Estimates, from a fitted model

The ML-estimated C11 of Ni54Bi23Cu23 is on the order of 120 GPa.
Q: What is the ML-estimated elastic stiffness constant C11 of Tm0.02Y1.98O3?
A: 229 gigapascals.